Crystal & Symmetry & Theory & Absorptive part of the interband relative permittivity at 1 eV \\
\hline
Zn₄VNi₂ & I4/mmm, #139 & ML-r2SCAN & 35.4 \\